crystal, space group, case, method, remark, result
CaY6Bi2MgSe6, No. 225, -, ML-r²SCAN+rVV10, -, estimated band gap 0.00 eV
Ta2VAu2C2, R-3m, "Au and C on each other's sites, charge: 0", ML-r2SCAN meta-GGA, -, energy to exchange two nearby atoms 3.87 eV
"amorphous tin indium tungsten silicon oxide (In/(Sn+In+W+Si) = 0.28, W/(Sn+In+W+Si) = 0.17, Si/(Sn+In+W+Si) = 0.07)", -, -, ML-r²SCAN+rVV10, a learned potential made the glass, density 6.43 g/cm³
SrO, Fm-3m, (100) surface, an ML model of the study of adsorption in HSE06 (starting from r²SCAN's structures), -, adsorption energy of F by HSE06 1.04 eV